These notes report only estimates from a machine-learned model of what the named methods would give, not calculations or measurements. Some random noise has been added.

The surrogate r2SCAN+rVV10 value of the interfacial work of separation (both surfaces relaxed, impurity retained by the one that binds it more strongly) for the Cu(111)-on-NaTaO3(010) interface carrying 0.80 ML of N (remark: this method failed a lab check: a work of adhesion's change between two substrates) is about 0.45 J/m^2.
Surrogate r2SCAN puts the energy of segregation (dopant at the optimal interface site minus dopant in the semiconductor) for a single As atom replacing Si at the Si(001) face beneath a layer of YGa6 (relaxed from COD 1523759) (remark: an idealized interface) at -0.98 eV.
This section concerns the Ta–S complex (Ta_i–S_Si) in zinc-blende Si0.5Ge0.5 (an ordered alloy), whose binding energy (positive if they attract) (between neutral defects) in surrogate HSE06 is 1.4 eV.
For a system consisting of N on a host lattice site at the buried interface of Zr-covered Si(111) (remark: an idealized interface), the surrogate r2SCAN segregation energy (minimum dopant energy over interface sites minus its energy within the semiconductor) is -2.5 eV.
Modelling a bromine atom occupying an oxygen lattice site paired with tungsten at an interstitial site in A-lanthanum(III) oxide with surrogate HSE06, one finds that the binding energy (positive if they attract) (between neutral defects) is -1.6 eV.
According to surrogate r2SCAN, the segregation energy (final minus initial energy as the dopant leaves the semiconductor interior for the best interface site) for interstitial Pd located at the SiGe(110)/ScGe boundary (remark: an idealized interface) equals -1.2 eV.
Checked the surrogate HSE06 binding energy of the complex (neutral pair from neutral constituents, positive = bound) for the Br–Nb complex (Br_Ge–Nb_i) in α-germanium and got 2.2 eV.
For a film of Ru(0001) on Pd2Si(11-21) with 7.5 atoms of O per square nanometre at the interface (remark: this method has passed no lab check, and failed one on pairs that react), the surrogate r2SCAN+rVV10 relaxed work of separation (impurity left on the energetically preferred surface) is 1.9 J/m^2.
